Values estimated by a neural network for real and hypothetical materials (not first-principles results).

1. Zn0.3125Cd0.6875Se/In0.5Al0.5As on Zn0.5Cd0.5Se(001): ML-HSE06 with spin–orbit coupling (remark: this method failed a lab check) electron barrier from the first layer into the second 0.48 eV
2. BiCa3O9Sc2 [P-3m1]: ML-DFT-r2SCAN energy of formation -2.74 eV/atom
3. CuNi2Si2 [C2/m]: ML-DFT-r2SCAN energy of formation -0.34 eV/atom
4. amorphous Bi42Se28Lu30: ML-r2SCAN with HSE06's shift (remark: a learned potential made the glass; this method failed a lab check) predicted Tauc gap 1.29 eV